Predictions of a model fitted to DFT for materials that may not exist

With ML-r2SCAN+rVV10 with HSE06 band edges, we obtain for Pd(001) on Li2CO3(001) (zabuyelite structure) a Schottky barrier Φn of 4.31 eV.